Approximate values: calculated results with some random noise added.

Within the approximate HSE06 approximation, the binding energy (positive if they attract) (between neutral defects) for a Hf–Hf defect pair (HfY–HfY) in cubic Y₂O₃ takes the value about 0.2 eV.
In this work, the binding energy (positive if they attract) (between neutral defects) for a Sn–H defect pair (Sn_Zn–Hᵢ) in zincite (ZnO) at the approximate HSE06 level is about 0.8 eV.
Based on approximate HSE06, the binding energy (positive if they attract) (between neutral defects) for a B–Cu defect pair (B_Si–Cuᵢ) in alpha-quartz SiO₂ is estimated at about 6.20 eV.
When a C–H defect pair (C_P–Hᵢ) in cubic InP (F4̄3m) is treated with approximate HSE06, the binding energy (positive if they attract) (between neutral defects) is about 3.12 eV.
The approximate r2SCAN value of the segregation energy (from the interior of Si0.5Ge0.5) for arsenic replacing germanium or silicon at the interface of Si₀.₅Ge₀.₅ grown on (001)-oriented germanium (0.78×10¹⁴ atoms/cm²) (remark: the alloy is an ordered stand-in) is 0.1 eV.
Within the approximate r2SCAN approximation, the top of the highest hop in which the guest moves for diffusion of Ru-site Re via Ru vacancies in Ru (P6₃/mmc, hcp) takes the value about 2.64 eV.
The binding energy (positive if they attract) (between neutral defects) for an Al–H defect pair (Al_Ge–Hᵢ) in argutite (GeO₂), according to approximate HSE06, is about 3.86 eV.
Checked the approximate r2SCAN free energy of segregation to grain boundaries for Br in Ti at 750 K and got about -1.03 eV.
When In hopping between interstitial positions in HfO₂ (Pca2₁, polar orthorhombic, q = +1) is treated with approximate r2SCAN, the upper bound on the migration barrier (in all three dimensions) is about 2.00 eV.
The approximate HSE06 data give the metastable transition level below conduction band (+2/+1) for Bi on Ge's site next to P on Ge's site in diamond-cubic Ge (Fd-3m) as 0.6 eV.
Here the upper bound on the migration barrier (within the (0 1 0) plane) for Ti hopping between interstitial positions in HfO₂ (Pca2₁, polar orthorhombic, q = +4) is given by approximate r2SCAN as 3.43 eV.
The electron barrier from the lower sheet into the upper for WSTe on MoTeSe, according to approximate r2SCAN+rVV10 with HSE06 band edges, is 0.97 eV.
In this work, the segregation energy (from the interior of Si) for the Li interstitial at the interface between Si₀.₇₅Ge₀.₂₅ and the Si(001) substrate (1.69×10¹⁴ atoms/cm²) (remark: the alloy is an ordered stand-in) at the approximate HSE06 level is -0.11 eV.
For S_Ge (plane 1, site 3, 1 Ti + 3 Si coordination) in a-Ti₀.₅₀(Si,Ge)0.50/Si₀.₅Ge₀.₅ interface sample 21, the approximate r2SCAN (VASP, relaxed) segregation energy from the bulk is -2.70 eV.
Using approximate r2SCAN+rVV10 with HSE06 band edges, we find that the electron barrier from the lower sheet into the upper for a PtSTe/tungsten ditelluride van der Waals heterostructure is 0.3 eV.
[approximate r2SCAN with hybrid band edges] The hole barrier for the gallium nitride/amorphous Sc₀.₉Mg₀.₁O₁.₄₅ interface (remark: a learned potential made the glass) is 0.93 eV.
